Machine-learning estimates, not calculations

We ran ML-estimated r2SCAN+rVV10 on cubic LaSn₃(110) on trigonal Co₂AlSi₂(112̄0) and found that its work of separation is 1.95 J/m².